Properties predicted by machine learning for real and hypothetical materials (not calculations).

Sr₈P₃NBr₄ (#166) was studied in ML-r²SCAN+rVV10, where its hole effective mass equals 7.9 m_e.
Within ML-r2SCAN meta-GGA, LiAgPdF6 (P-31c) is found to have a hole effective mass of 3.4 m_e.
MnBPO4(OH)2 (P3221) was studied in ML-r²SCAN+U, where its hole effective mass equals 22.1 m_e.
Within ML-r²SCAN+U, InCrTi₂O₆ (#1) is found to have a hole effective mass of 7.7 m_e.
Within ML-r²SCAN+U, ZnMo2F8 (P-1) is found to have a hole effective mass of 14.0 m_e.
Within ML-r²SCAN+rVV10, Li₈Tl₂PtCl₁₈ (#2) is found to have a hole effective mass of 4.1 m_e.
C₁₆H₁₆N₂OS (#2) was studied in ML-r²SCAN+rVV10, where its hole effective mass equals 9.6 m_e.
Within ML-r2SCAN meta-GGA, Ca₈Gd₁₅AuO₃₂ (#12) is found to have a hole effective mass of 6.5 m_e.
Sr₂MgAlO₅ (#46) was studied in ML-r²SCAN+U, where its hole effective mass equals 2.65 m_e.
Y5AgSe8 (F-43m) was studied in ML-r²SCAN+rVV10, where its hole effective mass equals 1.63 m_e.
MnFe2I2Cl6 (C2/m) was studied in ML-r²SCAN+U+rVV10, where its hole effective mass equals 4.1 m_e.
Y₃LaO₆ (#206) was studied in ML-r2SCAN meta-GGA, where its hole effective mass equals 3.4 m_e.
Within ML-r²SCAN+U, Li₄MnO₃ (#194) is found to have a hole effective mass of 8.8 m_e.
Within ML-r²SCAN+rVV10, KNaSrI₄ (#74) is found to have a hole effective mass of 2.28 m_e.
Within ML-r2SCAN meta-GGA, Sr₃In₂O₆ (#167) is found to have a hole effective mass of 2.46 m_e.
Si₃BN₅ (#143) was studied in ML-r2SCAN meta-GGA, where its hole effective mass equals 1.77 m_e.